* tetragonal PbTiO3 (lead titanate) (space group P4mm), point defect Pb_Ti, growth conditions most conducive to defect formation: ML-r²SCAN with HSE06 band edges (remark: further charges may be stable) formation energy with Fermi level in mid gap 0.98 eV
* monoclinic Al2 Ca3 P4 (space group C2/c), point defect P_Al, growth conditions most conducive to defect formation: ML-r²SCAN with HSE06 band edges (remark: further charges may be stable) formation energy with Fermi level in mid gap 1.54 eV
* monoclinic S3 Sc1 Y1 (space group P2_1/m), point defect V_S, growth conditions most conducive to defect formation: ML-r²SCAN+rVV10 with HSE06 band edges (remark: further charges may be stable) formation energy with Fermi level in mid gap 0.56 eV
* hexagonal InP (indium phosphide) (space group P6_3mc), point defect F_i: an ML model of the study of a defect (r²SCAN+rVV10, against HSE06's band edges) (remark: further charges may be stable) defect's formation energy in mid-gap, under the growth that favours it 0.94 eV
* orthorhombic KNb3O8 (potassium triniobate) (space group Cmcm), point defect Te_K, growth conditions most conducive to defect formation: ML-r²SCAN with HSE06 band edges (remark: further charges may be stable) formation energy with Fermi level in mid gap -0.33 eV
* rhombohedral In4 P4 S1 Zn1 (space group R3m), point defect Ag_In: an ML model of the study of a defect (r²SCAN+rVV10, against HSE06's band edges) (remark: further charges may be stable) defect's formation energy in mid-gap, under the growth that favours it 1.50 eV
* monoclinic Ga6 Gd1 N8 Y1 (space group Cm), point defect Mg_Ga, growth conditions most conducive to defect formation: ML-r²SCAN with HSE06 band edges (remark: further charges may be stable) formation energy with Fermi level in mid gap 0.69 eV
* monoclinic O8 Pb2 Ti3 (space group C2/m), point defect Mg_Ti, growth conditions most conducive to defect formation: ML-r²SCAN+rVV10 with HSE06 band edges (remark: further charges may be stable) formation energy with Fermi level in mid gap -0.33 eV
* monoclinic CaMgSi2O6 (calcium magnesium metasilicate) (space group C2/c), point defect C_O, growth conditions most conducive to defect formation: ML-r²SCAN with HSE06 band edges (remark: further charges may be stable) formation energy with Fermi level in mid gap 4.08 eV
* ZrS2 (space group Pca21), Pb on Zr's site: an ML model of the study of a defect (r²SCAN, against HSE06's band edges) (remark: further charges may be stable) defect's formation energy in mid-gap, under the growth that favours it 1.44 eV
* triclinic Ca5 N7 Ta2 (space group P-1), point defect V_N, growth conditions most conducive to defect formation: ML-r²SCAN with HSE06 band edges (remark: further charges may be stable) formation energy with Fermi level in mid gap 0.29 eV
* LaYB2O6 (space group P-1), Gd on La's site, in the growth that favours it most: ML-r²SCAN with HSE06 band edges (remark: further charges may be stable) formation energy with Fermi level in mid gap -0.01 eV
* orthorhombic Cu1 La1 Na2 O1 S1 Se1 (space group Pmmn), point defect N_O: an ML model of the study of a defect (r²SCAN+rVV10, against HSE06's band edges) (remark: further charges may be stable) defect's formation energy in mid-gap, under the growth that favours it 2.62 eV
* orthorhombic Na2 Pt1 Se2 (space group Cmc2_1), point defect I_Se, growth conditions most conducive to defect formation: ML-r²SCAN with HSE06 band edges (remark: further charges may be stable) formation energy with Fermi level in mid gap 1.94 eV
* monoclinic Ge1 Sn1 Te2 (space group Pm), point defect H_i: an ML model of the study of a defect (r²SCAN+rVV10, against HSE06's band edges) (remark: further charges may be stable) defect's formation energy in mid-gap, under the growth that favours it 1.37 eV
* GeSi7 (space group P-43m), interstitial H: an ML model of the study of a defect (r²SCAN, against HSE06's band edges) (remark: further charges may be stable) defect's formation energy in mid-gap, under the growth that favours it 2.05 eV